1. GdFeW2O8 (space group P-1): ML-r2SCAN+U and HSE06 ε∞ 4.96
2. Cs₂AgAuCl₆ (space group I4/mmm, #139): ML-DFT-HSE06 ε∞ 6.80
3. Ba2Mg5W6O19 (space group I4/mmm): ML-DFT-HSE06 ε∞ 5.10
4. RbTi3SbO9 (space group P-6c2): ML-DFT-r2SCAN ε∞ 4.13
5. NbVO₅ (space group P1̄, #2): ML-HSE06, on the structure from r2SCAN+rVV10 HSE06 electronic dielectric constant 4.96
6. Ba₈Bi₄OF₂ (space group I4/mmm, #139): ML-DFT-r2SCAN ε∞ (r2SCAN) 8.3
7. C₉H₁₁O₃N (space group P1, #1): ML-DFT-r2SCAN ε∞ 2.63
8. SrAg₂SiSe₂S₂ (space group C2, #5): ML-DFT-r2SCAN ε∞ 6.25
9. Rb₃H₃As₂O₈ (space group P1, #1): ML-DFT-r2SCAN ε∞ 2.43
10. CoGeOSe (space group Pca2₁, #29): ML-DFT-r2SCAN ε∞ (r2SCAN) 8.02
11. K₂Cd(SeO₃)₂ (space group R3̄m, #166): ML-DFT-r2SCAN ε∞ 3.00
12. Li₆MoO₆ (space group R3̄m, #166): ML-DFT-HSE06 ε∞ 3.54
13. ZnCaAlSi₂BN₆ (space group P1, #1): ML-DFT-r2SCAN ε∞ (r2SCAN) 4.55
14. Sr3GeAs4 (space group P-1): ML-DFT-HSE06 ε∞ 9.5
15. Sr₂Al₂SiO₇ (space group P2₁, #4): ML-DFT-HSE06 ε∞ 2.72
16. Be2Si2As3P (space group C2): ML-DFT-r2SCAN ε∞ 9.5
17. MgCdSn₂P₄ (space group I4̄, #82): ML-DFT-HSE06 ε∞ 8.8
18. EuMg₃F₈ (space group P1̄, #2): ML-DFT-HSE06 ε∞ 2.10
19. La₅V₂CuTcO₁₆ (space group C2, #5): ML-r2SCAN+U and HSE06 ε∞ 5.00
20. RbAl₆O₂N₅ (space group P4̄m2, #115): ML-DFT-r2SCAN ε∞ 3.68
21. C₁₄H₁₉N₃O₃ (space group P1̄, #2): ML-r2SCAN+U ε∞ 2.81
22. Li₂TaO₃ (space group Pmc2₁, #26): ML-DFT-r2SCAN ε∞ 5.44
23. Al3AsS3 (space group Pmn21): ML-DFT-r2SCAN ε∞ (r2SCAN) 5.27
24. SbPO₃ (space group P2₁/c, #14): ML-r2SCAN and r2SCAN+rVV10 ε∞ 3.71